Machine-learning estimates, not calculations

At the ML-r2SCAN+rVV10 level, C49 ZrSi$_{2}$(021)/cubic CoSi$_{2}$(110) shows an ideal work of separation of 2.93 J/m². At the ML-r2SCAN+rVV10 level, Mg(0001) on Ti2N(110) (anti-rutile structure) (remark: this method has passed no lab check, and failed one on pairs that react) shows an ideal work of separation of 2.2 J/m². According to ML-r2SCAN+rVV10, C2/m NbTe2(20-1) on Pm-3m ScPd3(111) has an ideal work of separation of 1.62 J/m². At the ML-r2SCAN+rVV10 level, cubic Ir(110)/NaTl-type LiGa(100) shows an ideal work of separation of 3.93 J/m². According to ML-r2SCAN+rVV10, monoclinic Co$_{2}$Al$_{9}$(001)/bcc Nb(110) has an ideal work of separation of 3.94 J/m². At the ML-r2SCAN+rVV10 level, P-6m2 MoP(0001) on I41/amd HfSiO4(101) (remark: this method failed a lab check: work of separation) shows an ideal work of separation of 1.79 J/m². According to ML-r2SCAN+rVV10, fcc Pb(110)/cubic YN(100) (remark: this method failed a lab check: work of separation) has an ideal work of separation of 0.85 J/m². At the ML-r2SCAN+rVV10 level, orthorhombic Zr$_{2}$Se(100)/1T-PdTe$_{2}$(0001) shows an ideal work of separation of 1.5 J/m².